Estimated by a model fitted to DFT

In (101)/K2SO4 (100) interface
functional: ML-estimated r2SCAN+rVV10
remark: this method failed a lab check: work of separation
work of separation: 0.23 J/m²

MgH2 (100)/hexagonal BN (0001) interface
functional: ML-estimated r2SCAN+rVV10
work of separation: 0.2 J/m²

tetragonal MoO2 (101)/trigonal SiO2 (10-10) interface
functional: ML-estimated r2SCAN+rVV10
remark: this method failed a lab check: work of separation
work of separation: 3.86 J/m²

Ni (100)/PtS (101) interface
functional: ML-estimated r2SCAN+rVV10
remark: this method failed a lab check: work of separation
work of separation: 2.91 J/m²

R-3m PtCoO2(11-20) on I-42m Cu2CdSiTe4(001)
functional: ML-estimated r2SCAN+rVV10
remark: this method failed a lab check: work of separation
work of separation: 1 J/m²

I4/mcm Ni2B(110) on Pm-3m RuAl(100)
functional: ML-estimated r2SCAN+rVV10
work of separation: 5.06 J/m²

V3B4 (112)/TaB2 (10-11) interface
functional: ML-estimated r2SCAN+rVV10
work of separation: 3.48 J/m²

FeRh (111)/VIr3 (110) interface
functional: ML-estimated r2SCAN+rVV10
work of separation: 5.62 J/m²

Pt (110)/MgSc2S4 (110) interface
functional: ML-estimated r2SCAN+rVV10
remark: this method failed a lab check: work of separation
work of separation: 2.21 J/m²

Cu2CdSnS4 (001)/Sr2Sn (001) interface
functional: ML-estimated r2SCAN+rVV10
work of separation: 1.23 J/m²

Ca (110)/hexagonal MoS2 (0001) interface
functional: ML-estimated r2SCAN+rVV10
remark: this method failed a lab check: work of separation
work of separation: 1.27 J/m²

ScGe (001)/LaNbO4 (010) interface
functional: ML-estimated r2SCAN+rVV10
remark: this method failed a lab check: work of separation
work of separation: 1.25 J/m²

P6322 Ni3N(11-21) on P-3m1 TiSe2(0001)
functional: ML-estimated r2SCAN+rVV10
work of separation: 1.33 J/m²

Na(110) on Ti2N(110) (anti-rutile structure)
functional: ML-estimated r2SCAN+rVV10
remark: this method has passed no lab check, and failed one on pairs that react
work of separation: 1.16 J/m²

Ir (100)/KBr (110) interface
functional: ML-estimated r2SCAN+rVV10
remark: this method failed a lab check: work of separation
work of separation: 0.65 J/m²

P63/mmc Ti(0001) on Fd-3m ZrMo2(110)
functional: ML-estimated r2SCAN+rVV10
work of separation: 4.7 J/m²

ZnSiAs2 (100)/Cu2CdSnS4 (001) interface
functional: ML-estimated r2SCAN+rVV10
work of separation: 0.4 J/m²

W5Si3 (101)/TaSb2 (10-1) interface
functional: ML-estimated r2SCAN+rVV10
work of separation: 2.36 J/m²

HoHg (100)/TiAl3 (112) interface
functional: ML-estimated r2SCAN+rVV10
work of separation: 2.61 J/m²

TbMg (100)/AgScSe2 (10-14) interface
functional: ML-estimated r2SCAN+rVV10
remark: this method failed a lab check: work of separation
work of separation: 2.21 J/m²

HfGe2 (001)/Ti5Si3 (10-10) interface
functional: ML-estimated r2SCAN+rVV10
work of separation: 3.68 J/m²

FePt (001)/Ag (100) interface
functional: ML-estimated r2SCAN+rVV10
work of separation: 2.73 J/m²

Ag (111)/Ni3Se2 (10-11) interface
functional: ML-estimated r2SCAN+rVV10
work of separation: 1.25 J/m²

Im-3m Cs(100) on I41md NbAs(101)
functional: ML-estimated r2SCAN+rVV10
work of separation: 1.37 J/m²

HfH2 (112)/TaSi2 (10-11) interface
functional: ML-estimated r2SCAN+rVV10
work of separation: 2.96 J/m²

LaMg (100)/SrMoO4 (101) interface
functional: ML-estimated r2SCAN+rVV10
remark: this method failed a lab check: work of separation
work of separation: 1.25 J/m²

Pd4S (100)/Be (10-10) interface
functional: ML-estimated r2SCAN+rVV10
work of separation: 4.29 J/m²

Na2Te (110)/KI (110) interface
functional: ML-estimated r2SCAN+rVV10
work of separation: 0.46 J/m²

W (110) on Li3PO4 (110) (lithiophosphate structure)
functional: ML-estimated r2SCAN+rVV10
remark: this method failed a lab check: a work of adhesion's change between two substrates
work of separation: 0.6 J/m²

Zr(0001) on GeO2(100) (rutile structure)
functional: ML-estimated r2SCAN+rVV10
remark: this method failed a lab check: a work of adhesion's change between two substrates
work of separation: 5.59 J/m²

Na (111)/ZnGa2O4 (111) interface
functional: ML-estimated r2SCAN+rVV10
remark: this method failed a lab check: work of separation
work of separation: 2.45 J/m²

LaSb (100)/Mo3B2 (110) interface
functional: ML-estimated r2SCAN+rVV10
work of separation: 2.27 J/m²